Surrogate-model predictions

Re(0001) on OsO2(101) (rutile structure) was studied in ML-predicted r2SCAN+rVV10 (remark: this method has passed no lab check, and failed one on pairs that react), where its work of interfacial separation per unit area equals 3.64 J/m².